Machine-learning estimates, not calculations

Formula & Symmetry & Case & Functional & Result \\
\hline
4H-SiC & P63mc & Mo_Si-N_i pair & ML-HSE06 & binding energy (positive if they attract) (Fermi level at the conduction band's bottom) 0.83 eV \\
cubic InP & F-43m & complex of substitutional gallium on the phosphorus sublattice and zirconium in place of one indium atom & estimated HSE06 & fixed-charge binding energy (q = +2) -0.03 eV \\
α-Al2O3 & - & extra O atom between lattice sites in the first coordination shell of the Co_i defect & estimated HSE06 & E_B (neutral) 4.13 eV \\
wurtzite AlN & - & Fe on Al's site next to interstitial Li & surrogate HSE06 & binding energy, neutral complex from neutral partners 3.28 eV \\
2H-WSe2 & P63/mmc & F_Se-Re_W pair & ML-predicted HSE06 & association energy for F_Se(0) + Re_W(0) → F_Se–Re_W(0) 0.61 eV \\
monoclinic HfO2 & P21/c & Lu_Hf-Mn_Hf complex & ML-predicted HSE06 & binding energy (positive if they attract) (Lu_Hf(-1) + Mn_Hf(-3) → Lu_Hf–Mn_Hf(-4)) -0.57 eV \\
hafnon, HfSiO4 & - & nearest-neighbour pair of Y occupying one Si site and one Sn atom in place of a host Hf atom & ML-HSE06 & reaction energy gain for Sn_Hf(0) + Y_Si(0) → Sn_Hf–Y_Si(0) 0.48 eV \\
zinc-blende GaSb & - & molybdenum substituting for gallium paired with interstitial lithium & surrogate HSE06 & binding energy (Fermi level at mid-gap) 0.19 eV \\
molybdenite (MoS2) & P63/mmc & one Mo atom in an interstitial position directly beside Hf at a site normally held by Mo & surrogate HSE06 & binding energy when E_F lies at the conduction band's bottom 1.38 eV \\
monoclinic ZrO2 & P21/c & As on the Zr site beside As at a Zr site & surrogate HSE06 & binding energy with pair and constituents neutral 1.25 eV \\
rutile TiO2 & - & nearest-neighbor pair of interstitial Fe and Y at a Ti site & ML-HSE06 & binding energy (attraction positive) for Y_Ti(-1) + Fe_i(+2) → Y_Ti–Fe_i(+1) 0.23 eV \\
diamond cubic Si & Fd-3m & W_Si-Li_i pair & ML-estimated HSE06 & binding energy (positive if they attract) (W_Si(0) + Li_i(+1) → W_Si–Li_i(+1)) 0.33 eV \\
wurtzite ZnO & - & Mo on the Zn sublattice and Ag substituting for Zn on neighbouring sites & ML-HSE06 & binding energy of the +1 complex 1.05 eV \\
zinc-blende GaP & - & Al_Ga substitutional defect adjacent to a single In atom replacing Ga & ML-HSE06 & binding energy of the 0 complex 0.02 eV \\
C & Fd-3m & O-on-C substitution adjacent to the Mn_C substitutional defect & ML-estimated HSE06 & energy lowering upon pairing, Mn_C(0) + O_C(0) → Mn_C–O_C(0) 4.63 eV \\
β-Ga2O3 & C2/m & nearest-neighbor pair of Mo at a Ga site and Ca in place of one Ga atom & surrogate HSE06 & charge-conserving binding energy for Ca_Ga(-1) + Mo_Ga(+3) → Ca_Ga–Mo_Ga(+2) 1.31 eV \\